orthorhombic Ti6Ge5(010) contact on cubic Sc2O3(110), coincidence cell 2; ML-r2SCAN+rVV10 with HSE06 band edges (remark: this method failed a lab check); n-SBH: 1.50 eV
hexagonal ZrNi3(10-11) contact on orthorhombic BiInO3(100), coincidence cell 3; ML-r2SCAN+rVV10 with HSE06 band edges (remark: this method failed a lab check); n-SBH: 1.56 eV
cubic Mo(110) contact on hexagonal AlN(10-10); ML-r2SCAN+rVV10 with HSE06 band edges (remark: this method failed a lab check); n-SBH: 2.70 eV
hexagonal WC(10-10) contact on cubic CoO(100); ML-r2SCAN+rVV10 with HSE06 band edges (remark: this method failed a lab check); n-SBH: 2.32 eV
trigonal NiTe2(0001) contact on tetragonal Cu2HgSiTe4(001); ML-r2SCAN+rVV10 with HSE06 band edges (remark: this method failed a lab check); n-SBH: 0.37 eV
Fm-3m Co2MnSn(110) on P-3m1 BaMg2Bi2(0001); ML-r2SCAN+rVV10 with HSE06 band edges (remark: this method failed a lab check); n-SBH: 0.32 eV
Fm-3m Au(111) on R-3 Zn2SiO4(11-20); ML-r2SCAN+rVV10 with HSE06 band edges (remark: this method failed a lab check); n-SBH: 2.16 eV
cubic TbAs(100) contact on Mg3Ta6O11(11-20) [P-3m1]; ML-r2SCAN+rVV10 with HSE06 band edges (remark: this method failed a lab check; 4f levels left out); n-SBH: 0.95 eV
orthorhombic Pd3Te2(010) contact on orthorhombic Ca2GeO4(010); ML-r2SCAN+rVV10 with HSE06 band edges (remark: this method failed a lab check); n-SBH: 2.05 eV
hexagonal TaSi2(10-10) contact on BaB2N6(001) [Cmce]; ML-r2SCAN+rVV10 with HSE06 band edges (remark: this method failed a lab check); n-SBH: 1.58 eV
orthorhombic Y3Ge5(011) contact on rhombohedral BaTiO3(11-20); ML-r2SCAN+rVV10 with HSE06 band edges (remark: this method failed a lab check); n-SBH: 0.22 eV
monoclinic Ni3Sn4(001) contact on triclinic In4Sn3O12(001); ML-r2SCAN+rVV10 with HSE06 band edges (remark: this method failed a lab check); n-SBH: -0.33 eV
Pm-3m MgAg(110) on R-3 MgPdF6(11-20); ML-r2SCAN+rVV10 with HSE06 band edges (remark: this method failed a lab check); n-SBH: 0.70 eV
tetragonal In(101) contact on orthorhombic Ba3P4(110); ML-r2SCAN+rVV10 with HSE06 band edges (remark: this method failed a lab check); n-SBH: 0.29 eV
cubic YMg(100) contact on hexagonal InGaO3(0001); ML-r2SCAN+rVV10 with HSE06 band edges (remark: this method failed a lab check); n-SBH: -0.51 eV
hexagonal YGa2(10-11) contact on orthorhombic Si2N2O(110); ML-r2SCAN+rVV10 with HSE06 band edges (remark: this method failed a lab check); n-SBH: 3.73 eV
tetragonal V5Si3(110) contact on monoclinic As2Se3(010); ML-r2SCAN+rVV10 with HSE06 band edges (remark: this method failed a lab check); n-SBH: 1.21 eV
cubic NdCd(110) contact on cubic BaS(100); ML-r2SCAN+rVV10 with HSE06 band edges (remark: this method failed a lab check; 4f levels left out); n-SBH: 0.16 eV
TiSi2(010) [Cmcm] contact on cubic AlP(110); ML-r2SCAN+rVV10 with HSE06 band edges (remark: this method failed a lab check); n-SBH: 0.81 eV
tetragonal FePt(001) contact on orthorhombic Sb2Se3(100); ML-r2SCAN+rVV10 with HSE06 band edges (remark: this method failed a lab check); n-SBH: 0.70 eV
cubic Ti3InN(111) contact on tetragonal Ba2TiSi2O8(100); ML-r2SCAN+rVV10 with HSE06 band edges (remark: this method failed a lab check); n-SBH: 1.12 eV
hexagonal YSi2(11-20) contact on BaAg2Se2(100) [Pnma]; ML-r2SCAN+rVV10 with HSE06 band edges (remark: this method failed a lab check); n-SBH: 0.45 eV
hexagonal Ni3N(11-21) contact on tetragonal InGaSb2(100) [zincblende (110)]; ML-r2SCAN+rVV10 with HSE06 band edges (remark: this method failed a lab check); n-SBH: -0.12 eV
P6/mmm CoSn(0001) on R-3 ZnTiO3(0001); ML-r2SCAN+rVV10 with HSE06 band edges (remark: this method failed a lab check); n-SBH: 1.66 eV